These calculated values have been blurred a little, so none is exact

{"formula": "rhombohedral perovskite LaAlO3", "case": "Mg on Al's site next to N on O's site", "xc": "approximate HSE06", "remark": "Mg_Al–N_O(+1) has rearranged away from the named sites; the host may rearrange around Mg_Al–N_O(+1); the host may rearrange around N_O(+2)", "charge-conserving binding energy for Mg_Al(-1) + N_O(+2) → Mg_Al–N_O(+1) [eV]": 0.16}
{"formula": "Y3Al5O12", "sg": "Ia-3d", "case": "Ta migration by the interstitial mechanism, garnet, charge +2, unpaired electrons: 1", "xc": "approximate HSE06", "remark": "By the program's test, r2SCAN's top is a crossing of two electronic states, and not a smooth saddle", "long-range migration barrier (in all three dimensions) [eV]": 1.72}
{"formula": "HfZrO4", "sg": "Pc", "case": "Al on Hf's site next to Ti on Hf's site, an ordered alloy", "xc": "approximate HSE06", "remark": "Al_Hf–Ti_Hf can rearrange into a lower defect", "transition level above valence band (-1/-2) [eV]": 3.85}
{"formula": "YOF", "case": "Ni interstitial in the +2 charge state, rhombohedral, unpaired electrons: 2", "xc": "approximate HSE06", "remark": "In r2SCAN the search met a form with two or more host atoms on other elements' sites, 2.5 eV under the path's top", "migration enthalpy (within the (0 0 1) plane) [eV]": 2.87}